Learned estimates of DFT results for known or invented materials

Task: estimate the ML-DFT (r2SCAN) result for a neutral vacancy on the rhodium sublattice in MgMoRh2 (space group P4/mmm, #123) (Rh-rich).
Answer: defect formation enthalpy ΔHf 2.3 eV

Task: estimate the ML-r²SCAN+U result for Mg5Ca3Mn7TiO24 (space group P2, #3).
Answer: average electron effective mass 1.8 mₑ

Task: estimate the ML model of a learned potential result for melt-quenched amorphous Si0.62Y0.38O0.91N0.6.
Answer: density (d) 3.8 g/cc

Q: What does ML-r²SCAN with HSE06 band edges give for a vacancy on the copper sublattice in Sr9Cu2Co4O14 (space group C2/m, #12) (remark: further charges may be stable)?
A: The (0/−) CTL above the VBM is 0.9 eV.